Within ML-r²SCAN+rVV10 with HSE06 band edges, cubic Ca3BiN(110) grown on orthorhombic Sc2Se3(001) is found to have a conduction band offset ΔEc (positive if lower in Sc2Se3) of 0.76 eV.